<!-- BiErO<sub>6</sub>Te ML-estimated band gap: 3.26 electron volts -->
Cl<sub>6</sub>K<sub>2</sub>S (space group Fm-3m)'s ML-estimated band-gap energy is 2.46 eV.
The ML-estimated band gap of ZnSi0.8Ge0.2P2 is 2.01 eV at ambient temperature.
Specification: ML-estimated band gap of KTi0.5W1.5O6, 3.09 electron-volts
# ML-estimated band gap of Ge<sub>2.9</sub>Si<sub>0.1</sub>Bi<sub>3</sub>O<sub>10.5</sub>: 3.4 eV
Worth remembering: BiBr<sub>0.31</sub>OCl<sub>0.69</sub> has an ML-estimated band-gap energy of 3.15 eV.
CF<sub>6</sub>Na<sub>2</sub>? ML-estimated band gap is 8.7 eV.
The ML-estimated band gap shown by RbTe2SbSe6 is 1.2 eV.
For comparison, Ca<sub>3</sub>Co<sub>2</sub>CuO<sub>6</sub> has an ML-estimated band gap of 1.82 electron volts.
Under ambient conditions, Ge<sub>0.969</sub>Ga<sub>0.026</sub>W<sub>0.005</sub>S<sub>0.03</sub>O<sub>1.97</sub> has an ML-estimated band-gap energy of 4.74 electron volts.
Sample: K<sub>6</sub>O<sub>13</sub>Pt<sub>3</sub>Rb<sub>2</sub>Zn<sub>3</sub>. Known ML-estimated band gap energy: 1.4 electron volts.
The room-temperature ML-estimated band gap of BiGdO<sub>3</sub> comes to 4.05 eV.